## Cd2SeTe (001)–HfAl3 interface
ML-DFT (r2SCAN) results
interfacial energy γ: 0.74 J/m^2

## monolayer phosphorene on Sc(10-10)
ML-r²SCAN+rVV10 with HSE06 band edges results
remark: this method failed a lab check
ΦBn: 1.03 eV

## Pd (110)/monolayer WSSe (Se side down) junction
ML-r²SCAN+rVV10 results
unrelaxed separation energy per unit area: 1.34 J/m^2

## monoclinic Pt2LaGe2 [P21/c], (110)-oriented surface
ML-DFT (r2SCAN) results
workfunction: 3.17 eV

## trigonal Mg2O2I2 [P-3m1], (0001)-oriented surface
ML-r²SCAN+rVV10 results
IP: 5.80 eV

## Si14As24Se28S34 glass (at.%)
an ML model of a learned potential results
density: 3.00 g/cm3

## SrTiO3 [C2/c], Ti and Sr on each other's sites, charge: 0
ML-DFT (r2SCAN) results
antisite pair formation energy (nearby sites): 4.07 eV

## triclinic InCd3CuS5 [P1]
ML-DFT (r2SCAN) results
predicted Eg: 0.63 eV

## Sr4Sm4Ga3BiO16 [P-1]
ML-hybrid DFT (HSE06) results
remark: 4f levels left out
predicted Eg: 4.25 eV

## rhombohedral LaRbSe2 [R-3m], (10-14)-oriented surface
ML-DFT (r2SCAN) results
IP: 4.77 eV

## Si18Te5Se56S21 glass (at.%)
ML-r²SCAN+D3 results
remark: a learned potential made the glass
predicted gap without tail states: 1.86 eV

## triclinic YZn3RbS5 [P1], Rb_Zn center
ML-hybrid DFT (HSE06) results
remark: further charges may be stable
(0/-1) charge transition level above the VBM: 0.65 eV

## ScAlTl8F14 [C2/m]
ML-r²SCAN+rVV10 results
effective mass of electrons: 0.72 m_0

## Mn(OH)Cl [Pnma]
ML-r²SCAN+U+rVV10 results
remark: without LO-TO splitting
highest phonon wavenumber at q = 0 (without LO–TO splitting): 3657 1/cm

## Sb [R-3m], dilute Os solute
ML-r²SCAN+rVV10 results
heat of solution ΔH_sol from the pure element: 2.20 eV

## rhombohedral Ni8LaCa3 [R3m], Va_Ca^0 center, Ca-rich conditions
ML-DFT (r2SCAN) results
energy of formation: 1.25 eV

## GaSb (001)–VNi2 interface
ML-DFT (r2SCAN) results
interfacial energy γ: 0.83 J/m^2

## glassy Ni72Ta17B11 (at.%)
ML-DFT (r2SCAN) results
remark: a learned potential made the glass
density: 10.98 g/cm3

## Si (110)–Ti3Pt5 interface, with interfacial Au
ML-DFT (r2SCAN) results
interfacial energy γ: 0.40 J/m^2

## Fe2SiAgPd6Pt4 [Pmma]
ML-DFT (r2SCAN) results
electrical resistivity at 300 K: 16.4 μΩ·cm

## orthorhombic ZrBi2O5 [Pnma]
ML-DFT (r2SCAN) results
effective mass of holes: 1.24 m_0

## trigonal Ni2Na14O9 [P-3], (10-10)-oriented surface, from the bulk band edges
ML-r²SCAN+U results
IP: 2.78 eV

## NbC (100)/monolayer WS2 junction
ML-r²SCAN+rVV10 results
unrelaxed separation energy per unit area: 0.61 J/m^2

## P6/mmm AlB2(0001) on P4/nmm PbBrF(001)
ML-r²SCAN+rVV10 with HSE06 band edges results
remark: this method failed a lab check
ΦBn: 0.83 eV

## orthorhombic AgYLi2 [Pnna], (121)-oriented surface
ML-DFT (r2SCAN) results
workfunction: 3.19 eV

## hexagonal palladium sulfide [P63/mmc], (10-11)-oriented surface
ML-DFT (r2SCAN) results
surface energy: 0.53 J/m^2

## CuAlTe2 [I-42d], Ni on Cu's site
ML-r²SCAN+rVV10 with HSE06 band edges results
remark: further charges may be stable
(+1/0) charge transition level above the VBM: 0.31 eV

## cubic MoTi2Ge [F-43m], (110)-oriented surface
ML-DFT (r2SCAN) results
surface energy: 1.72 J/m^2

## TlIn3Te5 [Pm]
ML-r²SCAN+rVV10 results
ΔEf: -0.42 eV atom⁻¹

## CoSe3 homobilayer
ML-r²SCAN+rVV10 results
remark: this method failed a lab check
separation work: 0.583 J/m^2

## rhombohedral HfLi3Sb3F22 [R-3]
ML-DFT (r2SCAN) results
effective mass of holes: 35 m_0

## TaAg2Ni3Pd3 [Pmmn]
ML-DFT (r2SCAN) results
shear modulus: 61 GPa